# Output of a DFT surrogate for materials that may not exist (not simulated directly)

| formula | space group | theory | reflectance (550 nm) [%] |
|---|---|---|---|
| Y$_{2}$Pd$_{5}$In | I4mm | ML-r²SCAN | 51.2 |
| Ti$_{3}$NiGe$_{3}$ | C2/m | ML-r²SCAN | 48.1 |